amorphous Ga38Si34In28 oxide by ML-r2SCAN (remark: a learned potential made the glass) -> ε(0) 9.5
amorphous Si58C42 at 2.516 g/cm³ by ML-r2SCAN (remark: a learned potential made the glass) -> ε(0) 14.8
amorphous Zn30Ga11Se59 by ML-r2SCAN (remark: a learned potential made the glass) -> ε(0) 11.9
melt-quenched amorphous (Ta2O5)0.538(ZrO2)0.323(HfO2)0.138 by ML-r2SCAN (remark: a learned potential made the glass) -> ε(0) 19.6